Surrogate-model predictions for real and hypothetical materials.

With ML-r2SCAN meta-GGA, we obtain for amorphous Sr58Si42 oxynitride with 8% N (remark: a learned potential made the glass) a predicted gap with tail states of 3.40 eV.
With ML-r2SCAN+U+rVV10, we obtain for Ni8MnO9 (nickel manganese oxide) [P-31m] a hole mass of 2.94 m_e.
With ML-r2SCAN with HSE06 band edges, we obtain for NbIr on top of GaAs (001) (remark: this method failed a lab check) an electron barrier of 0.54 eV.
With ML-r2SCAN meta-GGA, we obtain for amorphous SiO2/HfO2 with an oxide layer of 50% Ga and 50% Y (remark: a learned potential made the glass; this method failed a lab check; the HfO2 is largely crystalline) a threshold shift of -0.173 V.
With ML-r2SCAN with HSE06's shift, we obtain for amorphous Te28Se46Ge26 (remark: a learned potential made the glass; this method failed a lab check) a predicted Tauc gap of 1.12 eV.
With ML-r2SCAN+rVV10, we obtain for bilayer PbCr2S4 (remark: this method failed a lab check) a work of separation of 0.424 J/m².
With ML-r2SCAN with HSE06 band edges, we obtain for V2Ga5 on top of N-terminated diamond (110) (remark: this method failed a lab check) an electron barrier of 2.53 eV.
Calculations on C7H8BBrO3 [P-1] with ML-r2SCAN+rVV10 yield a hole mass of 5.2 m_e.